Values estimated by a neural network for possibly hypothetical materials (not first-principles results):

Crystal  Space group  Theory  Enthalpy of formation [eV atom⁻¹]
hexagonal AlHfNi₂  #194  ML-r2SCAN  -0.65